Estimates for ideal, clean interfaces

| formula | method | remark | work of separation W_sep [J/m²] |
|---|---|---|---|
| WB (112) (I41/amd) on top of TiC (100) (Fm-3m) | ML-predicted r²SCAN+rVV10 | - | 3.62 |
| P6/mmm MgB2(10-11) on P4mm PbTiO3(100) | ML-predicted r²SCAN+rVV10 | this method failed a lab check: work of separation | 1.76 |
| F-43m ZnS(110) on Cmc21 Ca3Ti2O7(100) | ML-predicted r²SCAN+rVV10 | - | 0.74 |
| BaWO4 (001) (I41/a) on top of Rb2O (111) (Fm-3m) | ML-predicted r²SCAN+rVV10 | - | 0.39 |
| MoO2 (010) (P21/c) on top of MoSe2 (0001) (P63/mmc) | ML-predicted r²SCAN+rVV10 | this method failed a lab check: work of separation | 0.31 |
| MnIr (110) (P4/mmm) on top of LaZn (100) (Pm-3m) | ML-predicted r²SCAN+rVV10 | - | 3.69 |
| Nb5B6 (010) (Cmmm) on top of TiAl (001) (P4/mmm) | ML-predicted r²SCAN+rVV10 | - | 4.48 |
| PrHg (100) (Pm-3m) on top of Cr3C2 (100) (Pnma) | ML-predicted r²SCAN+rVV10 | - | 3.54 |
| Fm-3m Al(111) on Fm-3m PbS(111) | ML-predicted r²SCAN+rVV10 | this method failed a lab check: work of separation | 0.46 |
| TiGa3 (112) (I4/mmm) on top of NiSb (10-10) (P63/mmc) | ML-predicted r²SCAN+rVV10 | - | 1.58 |
| Ta4AlC3 (0001) (P63/mmc) on top of PdCu3 (100) (Pm-3m) | ML-predicted r²SCAN+rVV10 | - | 4.6 |
| HoMg (100) (Pm-3m) on top of Nb2AlC (0001) (P63/mmc) | ML-predicted r²SCAN+rVV10 | - | 3.24 |